A fitted model's guesses for real and hypothetical materials

ML-r2SCAN+U and HSE06 run on orthorhombic Y5Se2O12 (Pmn21) finished: low-frequency dielectric constant = 14.4
ML-r²SCAN run on triclinic FrKNi(CN)4 (P1) finished: low-frequency dielectric constant = 5.13
ML-r²SCAN run on ZnSnP2 (I-42d) finished: low-frequency dielectric constant = 12.7
ML-r2SCANh run on tetragonal SrAlAsSe4 (I-4) finished: low-frequency dielectric constant = 14.6
ML-r²SCAN run on triclinic Ga7OsO12 (P-1) finished: low-frequency dielectric constant = 12.6
ML-r²SCAN run on monoclinic Na3Ni(CO3)(PO4) (P21/m) finished: low-frequency dielectric constant = 6.41
ML-r2SCAN+U and HSE06 run on monoclinic MgCoO2 (P21/m) finished: low-frequency dielectric constant = 11.7
ML-r2SCAN+U, with HSE06's ε∞ run on TiAlFeBO6 (P-1) finished: low-frequency dielectric constant = 14.1